{"compound": "junction between InGaP (50% In) and In0.375Ga0.625As0.0625P0.9375, (001) orientation, at the in-plane lattice constant of GaAs", "method": "ML-HSE06 + spin-orbit coupling", "remark": "this method failed a lab check", "valence-band edge of the first layer above that of the second layer [eV]": -0.07}
{"compound": "WSi2/InAlP2 (001) Schottky contact", "method": "ML-DFT-r2SCAN", "specific interfacial energy [J/m2]": 1.89}
{"compound": "SiTi2O(010)", "space_group": "Cmmm", "method": "ML-DFT-r2SCAN", "E_vac − E_F [eV]": 3.65}
{"compound": "trigonal SrZn2As2 (0001) with a tetragonal V5Si3 (110) overlayer, fit 2", "method": "ML-r2SCAN+rVV10", "remark": "this method failed a lab check", "interface separation energy [J/m2]": 2.37}